Approximate values from a learned model for known or invented materials (not first-principles results):

formula, functional, remark, ΔEf [eV per atom]
a-Zn-Si-O (cation ratio Zn:Si = 80:20), ML-r2SCAN+rVV10, a learned potential made the glass, -1.94